Surrogate-model predictions

Formula	Functional	Remark	Ideal work of separation (W_sep) [J/m2]
film of Mo2B(001) on PtP2(100)	surrogate r2SCAN+rVV10	this method failed a lab check: work of separation	4.31